Learned estimates of DFT results (not calculations):

Compound  Space group  Theory  Direction-averaged coefficient of linear thermal expansion (CLTE) at 300 K [10⁻⁶/K]
Pb2Cd3Hf15N5  P-3m1, #164  ML-DFT (r2SCAN)  8.0